ML estimates for possibly hypothetical materials (not calculations).

With ML-r2SCAN and r2SCAN+rVV10, we obtain for CaZnCd6Sb8 (space group P-1) a total (electronic + ionic) dielectric constant of 27.2.